Machine-learning estimates, not calculations

rhombohedral RbNdSe2 (10-14) deposited on tetragonal TeO2 (101) by estimated r2SCAN+rVV10 → interface separation energy 0.75 J m-2
tetragonal Tb2O2Te (103) deposited on cubic CuBr (110) by estimated r2SCAN+rVV10 → interface separation energy 0.76 J m-2
hexagonal Yb3Si5 (10-11) deposited on cubic Mo (100) by estimated r2SCAN+rVV10 → interface separation energy 4.06 J m-2
Fm-3m HfB12(110) on F-43m NbFeSb(110) by estimated r2SCAN+rVV10 (remark: this method failed a lab check: work of separation) → interface separation energy 3.73 J m-2
rhombohedral ZnPtF6 (01-12) deposited on rhombohedral SrCN2 (01-12) by estimated r2SCAN+rVV10 → interface separation energy 0.96 J m-2
Pm-3m FeRh(100) on P42/mnm SnO2(100) by estimated r2SCAN+rVV10 (remark: this method failed a lab check: work of separation) → interface separation energy 2.97 J m-2
cubic Ta (100) deposited on trigonal SrMg2Bi2 (0001) by estimated r2SCAN+rVV10 (remark: this method failed a lab check: work of separation) → interface separation energy 1.78 J m-2
Pm-3m TmTl(100) on Fm-3m ThP(100) by estimated r2SCAN+rVV10 → interface separation energy 1.88 J m-2
V-terminated V3Si (111) (A15 type)–TiAl (101) interface by estimated r2SCAN+rVV10 (remark: this method has passed no lab check, and failed one on pairs that react) → work of interfacial separation per unit area 3.7 J m-2
PtSi (111) (MnP type)–Pb (001) interface by estimated r2SCAN+rVV10 (remark: this method has passed no lab check, and failed one on pairs that react) → work of interfacial separation per unit area 1.4 J m-2
cubic Nb (100) deposited on tetragonal TaRu (111) by estimated r2SCAN+rVV10 → interface separation energy 4.71 J m-2
orthorhombic NbB (001) deposited on hexagonal BaAgP (10-12) by estimated r2SCAN+rVV10 (remark: this method failed a lab check: work of separation) → interface separation energy 2.12 J m-2
monoclinic Ni3Sn4 (100) deposited on tetragonal TaRu (110) by estimated r2SCAN+rVV10 → interface separation energy 3.36 J m-2
orthorhombic Ti6Ge5 (110) deposited on trigonal Ti6O (10-10) by estimated r2SCAN+rVV10 → interface separation energy 3.92 J m-2
trigonal BeF2 (10-10) deposited on orthorhombic Cs2P3 (001) by estimated r2SCAN+rVV10 → interface separation energy 0.58 J m-2
cubic TiN (100) deposited on cubic Fe3Al (100) by estimated r2SCAN+rVV10 → interface separation energy 4.1 J m-2
rhombohedral Bi2Te2Se (0001) deposited on cubic LaAlO3 (110) by estimated r2SCAN+rVV10 → interface separation energy 0.36 J m-2
F-43m ZnTe(100) on Pna21 ZnCl2(010) by estimated r2SCAN+rVV10 → interface separation energy 0.75 J m-2
orthorhombic IrSi (011) deposited on cubic K3OI (100) by estimated r2SCAN+rVV10 (remark: this method failed a lab check: work of separation) → interface separation energy 2.21 J m-2
Pbcn MgNb2O6(100) on R-3 ZnSnF6(01-12) by estimated r2SCAN+rVV10 → interface separation energy 0.66 J m-2
rhombohedral LaAlO3 (11-20) deposited on cubic NaCl (110) by estimated r2SCAN+rVV10 → interface separation energy 0.76 J m-2
rhombohedral Bi4Se3 (0001) deposited on cubic SrTl (111) by estimated r2SCAN+rVV10 → interface separation energy 1.05 J m-2
cubic HfC (100) deposited on cubic LaMg (110) by estimated r2SCAN+rVV10 → interface separation energy 2.2 J m-2
hexagonal Os (0001) deposited on cubic Mo (111) by estimated r2SCAN+rVV10 → interface separation energy 5.04 J m-2